Properties predicted by machine learning for materials that may not exist (not simulated directly)

[ML-r2SCAN+rVV10] Ta3B2 (100) grown on cubic CdSe (110) (remark: this method failed a lab check): work of separation per unit area = 2.25 J m⁻²